Formula & Symmetry & Functional & Result \\
\hline
In$_2$GeTe & I-42d & ML-r2SCAN+rVV10, quasi-harmonic to first order & average linear CTE at 300 K (r2SCAN) 6.5 10⁻⁶/K \\
Cs$_5$AmO$_6$ & P-1 & ML-r2SCAN meta-GGA & orientation-averaged linear expansion coefficient α(300 K) 24.5 10⁻⁶/K \\
Y13Ti13Cu6 & Pm & ML-r2SCAN, quasi-harmonic to first order & average linear CTE at 300 K (r2SCAN) 10.1 10⁻⁶/K \\
Fe3Ni12Ge & P4/mmm & ML-r2SCAN meta-GGA & orientation-averaged linear expansion coefficient α(300 K) 10.9 10⁻⁶/K \\
SrB2C14 & I-4m2 & ML-r2SCAN, quasi-harmonic to first order & average linear CTE at 300 K (r2SCAN) 2.2 10⁻⁶/K \\
RhTi$_4$N$_3$ & P6$_3$/mmc & ML-r2SCAN meta-GGA & orientation-averaged linear expansion coefficient α(300 K) 7.7 10⁻⁶/K \\
Tm$_3$ZrSc$_9$Zn$_2$O$_{22}$ & P2$_1$/c & ML-r2SCAN meta-GGA & orientation-averaged linear expansion coefficient α(300 K) 7.7 10⁻⁶/K \\
MnNi$_4$Zn$_3$ & R-3m & ML-r2SCAN, quasi-harmonic to first order & average linear CTE at 300 K (r2SCAN) 13.2 10⁻⁶/K \\